Within ML-r²SCAN+rVV10, LiP3 (P3112) (temperature: 300) is found to have a lattice contribution to the thermal conductivity at 300 K (directional average, single isotope per element, r2SCAN + BTE) of 1.52 W/(m K).
Within ML-DFT (r2SCAN), ClHf2IN2 (R-3m) (at T = 300 K) is found to have an isotope-pure lattice thermal conductivity (LTC) of 10.3 W/(m K).
Within ML-r²SCAN+rVV10, Cd2MnS2Se2Sn (C2) (at T = 300 K) is found to have an isotope-pure lattice thermal conductivity (LTC) of 2.31 W/(m K).
Within ML-DFT (r2SCAN), Tm4Ge3O12 (Pn-3m) (temperature: 300) is found to have a lattice contribution to the thermal conductivity at 300 K (directional average, single isotope per element, r2SCAN + BTE) of 6.0 W/(m K).
Within ML-DFT (r2SCAN), Cu2SSe3SiZn (Cm) (at T = 300 K) is found to have an isotope-pure lattice thermal conductivity (LTC) of 5.6 W/(m K).
Within ML-DFT (r2SCAN), magnesium hexafluorostannate (Pmn21) (at T = 300 K) is found to have an isotope-pure lattice thermal conductivity (LTC) of 5.0 W/(m K).
Cs2F4Pd (P4/mmm) (at T = 300 K) was studied in ML-DFT (r2SCAN), where its isotope-pure lattice thermal conductivity (LTC) equals 0.88 W/(m K).
O3TiV (R3c) (at T = 300 K) was studied in ML-r²SCAN+U, where its isotope-pure lattice thermal conductivity (LTC) equals 15.3 W/(m K).
Ag2ZnSiS4 (Pc) (temperature: 300) was studied in ML-DFT (r2SCAN), where its lattice contribution to the thermal conductivity at 300 K (directional average, single isotope per element, r2SCAN + BTE) equals 0.65 W/(m K).
Within ML-r²SCAN+U, Ce2Mg2O11SiZr2 (C2/c) (at T = 300 K) is found to have an isotope-pure lattice thermal conductivity (LTC) of 2.24 W/(m K).
ordered CdSe0.5S0.5 (P3m1) (temperature: 300) was studied in ML-r²SCAN+rVV10, where its lattice contribution to the thermal conductivity at 300 K (directional average, single isotope per element, r2SCAN + BTE) equals 7.1 W/(m K).
Within ML-DFT (r2SCAN), F8Li2OSTa2 (Pmm2) (temperature: 300) is found to have a lattice contribution to the thermal conductivity at 300 K (directional average, single isotope per element, r2SCAN + BTE) of 1.95 W/(m K).
CdFe2S4 (I4/m) (at T = 300 K) was studied in ML-r²SCAN+U, where its isotope-pure lattice thermal conductivity (LTC) equals 3.7 W/(m K).
MnMo6W3Se8S12 (P21/m) (at 300 K) was studied in ML-r²SCAN+rVV10, where its isotope-pure lattice thermal conductivity (LTC) equals 33 W/(m K).
NaSbSn (P63mc) (at T = 300 K) was studied in ML-r²SCAN+rVV10, where its isotope-pure lattice thermal conductivity (LTC) equals 1.82 W/(m K).
Sr3RaIrS6 (P-1) (at 300 K) was studied in ML-DFT (r2SCAN), where its isotope-pure lattice thermal conductivity (LTC) equals 1.38 W/(m K).